crystal & symmetry & system & theory & remark & result \\
\hline
Ca2AuAs & P2_1/m & temperature: 300 & ML-r2SCAN & - & r2SCAN-BTE orientationally averaged lattice thermal conductivity at 300 K in the isotopically pure limit 2.1 W/m-K \\
ZnP2O6 (zinc metaphosphate) & C2/c & N-on-O substitution, in the growth that favours it most & ML-r2SCAN with HSE06 band edges & further charges may be stable & formation energy with the Fermi level at midgap 1.1 eV \\